Estimated by a model fitted to DFT

{"formula": "theta-Al2O3", "sg": "C2/m", "case": "complex of a C atom occupying an O site and P at an Al site", "xc": "ML-predicted HSE06", "binding energy (positive if they attract) (Fermi level at mid-gap) [eV]": 2.52}
{"formula": "HfO2", "sg": "Pca21", "case": "W_Hf substitution next to a V_Hf vacancy", "xc": "estimated HSE06", "association energy for W_Hf(-4) + v_Hf(-4) → W_Hf–v_Hf(-8) [eV]": -1.49}
{"formula": "wurtzite GaN", "sg": "P63mc", "case": "single Ta atom replacing Ga with Y substituting for Ga as its nearest neighbour", "xc": "ML-predicted HSE06", "binding energy (positive if they attract) (between neutral defects) [eV]": 0.26}
{"formula": "diamond cubic Si", "sg": "Fd-3m", "case": "Na interstitial beside Se on the Si site", "xc": "ML-HSE06", "binding energy (positive if they attract) (Se_Si(0) + Na_i(+1) → Se_Si–Na_i(+1)) [eV]": 0.48}